formula	symmetry	method	total density of states (TDOS) at E_F [per eV per atom]
Ge2S	P63/mmc	ML-r²SCAN+D4	0.15